Estimates for ideal, clean interfaces

## TaSi2(10-10) on V(100)
estimated r²SCAN+rVV10 results
interface separation energy: 4.6 J/m²

## I4/mcm Ni2B(110) on Fm-3m TiN(100)
estimated r²SCAN+rVV10 results
interface separation energy: 2.7 J/m²